Crystal  Space group  Case  Theory  Formation energy [eV]
orthorhombic CoTi2WN5  #31  neutral missing nitrogen atom, N-rich  ML-r²SCAN  1.37